Machine-learning estimates, not calculations

| Crystal | Symmetry | System | Functional | Remark | Result |
|---|---|---|---|---|---|
| α-Al$_2$O$_3$ | - | $\mathrm{Ti_{Al}}$–$\mathrm{Fe_{i}}$ pair | ML-estimated HSE06 | - | association energy for Fermi energy at mid-gap (positive = bound) 0.53 eV |
| monoclinic O$_2$Zr | P2$_1$/c | $\mathrm{Sc_{Zr}}$–$\mathrm{Li_{i}}$ pair | ML-HSE06 | - | association energy for Fermi energy at the conduction band edge (positive = bound) 0.23 eV |
| wurtzite BeO | - | $\mathrm{Ga_{Be}}$–$\mathrm{Fe_{i}}$ pair | ML-predicted HSE06 | - | association energy for ($\mathrm{Ga_{Be}}$-$\mathrm{Fe_{i}}$)$^{2-}$ formed from $\mathrm{Ga_{Be}}^{-}$ + $\mathrm{Fe_{i}}^{-}$ (positive = bound) 1.23 eV |
| TiO2 | P42/mnm | Be migration by the vacancy mechanism, rutile, on Ti's site, paired with a vacancy of Ti, charge -6 | ML-r2SCAN | - | migration barrier 1.46 eV |
| A-La$_2$O$_3$ | - | $\mathrm{C_{La}}$–$\mathrm{V_{La}}$ pair | ML-predicted HSE06 | shallow levels aren't counted | (+/0) level relative to the valence band maximum 1.14 eV |
| HfSiO4 | I41/amd | Mn migration by the interstitial mechanism, zircon-type, charge +2 | ML-r2SCAN | - | migration barrier 0.36 eV |
| hexagonal GeO$_2$ | - | $\mathrm{Sr_{Ge}}$–$\mathrm{V_{O}}$ pair | ML-predicted HSE06 | - | association energy for neutral defects (positive = bound) 4.59 eV |
| Ge | - | $\mathrm{Si_{Ge}}$–$\mathrm{Cr_{i}}$ pair | ML-estimated HSE06 | - | association energy for neutral defects (positive = bound) 0.11 eV |
| 2H-Se$_2$W | P6$_3$/mmc | $\mathrm{F_{Se}}$–$\mathrm{Ge_{W}}$ pair | ML-HSE06 | - | association energy for ($\mathrm{F_{Se}}$-$\mathrm{Ge_{W}}$)$^{-}$ formed from $\mathrm{F_{Se}}^{+}$ + $\mathrm{Ge_{W}}^{2-}$ (positive = bound) 1.56 eV |
| β-Ga$_2$O$_3$ | C2/m | $\mathrm{C_{Ga}}$–$\mathrm{Ti_{Ga}}$ pair | surrogate HSE06 | - | association energy for neutral defects (positive = bound) 0.31 eV |
| GaSb | - | $\mathrm{Sb_{Ga}}$–$\mathrm{Fe_{i}}$ pair | ML-predicted HSE06 | - | association energy for ($\mathrm{Sb_{Ga}}$-$\mathrm{Fe_{i}}$)$^{+}$ formed from $\mathrm{Sb_{Ga}}^{+}$ + $\mathrm{Fe_{i}}^{0}$ (positive = bound) 0.18 eV |
| AlN | - | $\mathrm{Br_{N}}$–$\mathrm{Ga_{Al}}$ pair | estimated HSE06 | - | association energy for ($\mathrm{Br_{N}}$-$\mathrm{Ga_{Al}}$)$^{0}$ formed from $\mathrm{Br_{N}}^{0}$ + $\mathrm{Ga_{Al}}^{0}$ (positive = bound) 0.5 eV |
| bixbyite O$_3$Sc$_2$ | - | vacancy-assisted diffusion of substitutional Se on O sites, 2+ charge state | surrogate r2SCAN | - | migration barrier 2.5 eV |
| Si | - | $\mathrm{Ag_{Si}}$–$\mathrm{Te_{Si}}$ pair | ML-estimated HSE06 | - | association energy for neutral defects (positive = bound) 2.28 eV |
| LiTaO3 | R3c | Fe migration by the interstitial mechanism, rhombohedral, charge +1 | ML-estimated HSE06 | - | migration barrier 1.19 eV |
| GaN | - | $\mathrm{Cu_{Ga}}$–$\mathrm{Cu_{i}}$ pair | estimated HSE06 | - | association energy for Fermi energy at the conduction band edge (positive = bound) 1.73 eV |
| AlAs | - | interstitial P diffusion, 3+ charge state | ML-predicted HSE06 | - | migration barrier 1.37 eV |
| MgO | - | $\mathrm{Ge_{Mg}}$–$\mathrm{N_{i}}$ pair | ML-predicted HSE06 | shallow levels aren't counted | (−/2−) level relative to the valence band maximum 6.52 eV |
| fluorite-type CaF$_2$ | - | interstitial Hf diffusion, 2+ charge state | surrogate r2SCAN | - | migration barrier 2.25 eV |
| SeZn | - | $\mathrm{Sb_{Zn}}$–$\mathrm{Sc_{Zn}}$ pair | ML-estimated HSE06 | - | association energy for ($\mathrm{Sb_{Zn}}$-$\mathrm{Sc_{Zn}}$)$^{+}$ formed from $\mathrm{Sb_{Zn}}^{0}$ + $\mathrm{Sc_{Zn}}^{+}$ (positive = bound) 0.15 eV |
| m-HfO$_2$ | - | $\mathrm{As_{O}}$–$\mathrm{O_{i}}$ pair | estimated HSE06 | shallow levels aren't counted | (3+/+) level relative to the valence band maximum 2.46 eV |
| 4H-CSi | - | $\mathrm{Cl_{C}}$–$\mathrm{S_{C}}$ pair | estimated HSE06 | - | association energy for neutral defects (positive = bound) 0.72 eV |
| OZn | - | interstitial Sc diffusion, 3+ charge state | estimated r2SCAN | - | migration barrier 1.1 eV |
| bixbyite In$_2$O$_3$ | Ia$\bar{3}$ | substitutional F on the O site complexed with a vanadium interstitial | ML-predicted HSE06 | - | association energy for Fermi level at the host's own trapped hole's level (positive = bound) -1.03 eV |